Machine-learning estimates, not calculations

{"formula": "TiAl-terminated Ti3AlC(001) (antiperovskite structure) with a Cu(001) overlayer", "xc": "estimated r2SCAN+rVV10", "remark": "this method has passed no lab check, and failed one on pairs that react", "work of separation [J/m²]": 3.07}
{"formula": "NbSe3(001)/V(110) junction", "xc": "estimated r2SCAN+rVV10", "work of separation [J/m²]": 3.2}